Predictions of a model fitted to DFT

Calculations on the (10-1) surface of Lu2Ti3N6 (C2/m) with ML-r2SCAN meta-GGA yield an E_vac − E_VBM of 4.18 eV.
With ML-DD-RSH-CAM, we obtain for the point defect Cu_{Zn} in ZnS (P6₃mc, #186) (remark: further charges may be stable) a (1-/0) acceptor level above the valence band of 1.82 eV.
Calculations on a (0001)-oriented surface of NaBa₃Nd₃Si₆O₂₀ (P31m, #157) with ML-r2SCAN meta-GGA yield a surface energy of 0.83 J m-2.
With ML-r2SCAN+U+rVV10, we obtain for a (100)-oriented surface of RbAlFe₄Ni₂GeO₁₄ (P2₁/c, #14) an E_vac − E_VBM of 4.47 eV.